Ti84Fe16 glass (ρ = 2.503 g/cm³); ML-r²SCAN+rVV10 (remark: a learned potential made the glass); E: 110 GPa
amorphous H25Ti75 (ρ = 1.947 g/cm³); ML-r²SCAN+rVV10 (remark: a learned potential made the glass); E: 97 GPa
amorphous Al0.71Si0.16Y0.13O0.89N0.46; ML-r²SCAN+rVV10 (remark: a learned potential made the glass); E: 162 GPa
amorphous Si61Sr21Zr18 oxynitride with 19% N; ML-r²SCAN+rVV10 (remark: a learned potential made the glass); E: 88 GPa
amorphous Te65Mg16Sb14Mo5; ML-r²SCAN+rVV10 (remark: a learned potential made the glass); E: 25.3 GPa
Fe75B14Co11 glass; ML-r2SCAN meta-GGA (remark: a learned potential made the glass; the modulus is about 15% above a fully relaxed glass's); E: 164 GPa
amorphous Ge25Te42Se33; ML-r²SCAN+rVV10 (remark: a learned potential made the glass); E: 17.5 GPa
amorphous HfO2-Nb2O5 (molar ratio 94.7:5.3); ML-r²SCAN+rVV10 (remark: a learned potential made the glass); E: 145 GPa
amorphous Se34P33Ge33; ML-r²SCAN+rVV10 (remark: a learned potential made the glass); E: 33.7 GPa
amorphous Se64Te23Ge13; ML-r²SCAN+rVV10 (remark: a learned potential made the glass); E: 14.8 GPa
amorphous MgO-SnO2-Ta2O5-Ga2O3 (molar ratio 43.4:36.1:10.2:10.2); ML-r²SCAN+rVV10 (remark: a learned potential made the glass); E: 123 GPa
amorphous C66Si16H18 at 2.070 g/cm³; ML-r²SCAN+rVV10 (remark: a learned potential made the glass); E: 149 GPa
amorphous Ga2O3-La2O3-WO3-SiO2 (molar ratio 33.3:33.3:23.3:10); ML-r²SCAN+rVV10 (remark: a learned potential made the glass); E: 75 GPa
amorphous Se57As25Ge18; ML-r²SCAN+rVV10 (remark: a learned potential made the glass); E: 16.4 GPa
amorphous WO3-SiO2-Ga2O3-ZnO (molar ratio 38.9:36.6:14.3:10.3); ML-r²SCAN+rVV10 (remark: a learned potential made the glass); E: 46.2 GPa
amorphous Sb29Si26Se33Te12; ML-r²SCAN+rVV10 (remark: a learned potential made the glass); E: 23.2 GPa
amorphous SiO2-B2O3-Al2O3-BaO (molar ratio 73.5:12:8.4:6); ML-r²SCAN+rVV10 (remark: a learned potential made the glass); E: 55 GPa
amorphous Se49As32Sn19; ML-r²SCAN+rVV10 (remark: a learned potential made the glass); E: 20.9 GPa
amorphous ZnO-SiO2-In2O3 (molar ratio 67.4:27.4:5.3); ML-r²SCAN+rVV10 (remark: a learned potential made the glass); E: 87 GPa
amorphous Si53Nb44Hf3 oxide; ML-r²SCAN+rVV10 (remark: a learned potential made the glass); E: 60 GPa
amorphous S61As34Se5; ML-r²SCAN+rVV10 (remark: a learned potential made the glass); E: 13.5 GPa
amorphous Ta0.88In0.12O1.4N0.66; ML-r²SCAN+rVV10 (remark: a learned potential made the glass); E: 124 GPa
amorphous Te61Se25Sb14; ML-r²SCAN+rVV10 (remark: a learned potential made the glass); E: 19.3 GPa
amorphous ZnO-GeO2-BaO-Ga2O3 (molar ratio 55.7:30.9:10.3:3.1); ML-r²SCAN+rVV10 (remark: a learned potential made the glass); E: 73 GPa
amorphous Si0.91Ge0.09O1.71N0.19; ML-r²SCAN+rVV10 (remark: a learned potential made the glass); E: 79 GPa
amorphous BaO-GeO2 (molar ratio 52:48); ML-r²SCAN+rVV10 (remark: a learned potential made the glass); E: 46.2 GPa
amorphous Al0.6Hf0.4O0.68N0.68; ML-r²SCAN+rVV10 (remark: a learned potential made the glass); E: 174 GPa
amorphous Ta2O5-SiO2-Al2O3 (molar ratio 62.1:27.6:10.3); ML-r²SCAN+rVV10 (remark: a learned potential made the glass); E: 85 GPa
amorphous Ge14Sb24Se33Te29; ML-r²SCAN+rVV10 (remark: a learned potential made the glass); E: 19.1 GPa
Zr86Ti14 glass; ML-r2SCAN meta-GGA (remark: a learned potential made the glass; the modulus is about 15% above a fully relaxed glass's); E: 64 GPa
amorphous Nb2O5-SiO2-TiO2 (molar ratio 29.9:46.8:23.4); ML-r²SCAN+rVV10 (remark: a learned potential made the glass); E: 67 GPa
amorphous Ga2O3-GeO2-SiO2 (molar ratio 24.2:38.5:37.3); ML-r²SCAN+rVV10 (remark: a learned potential made the glass); E: 63 GPa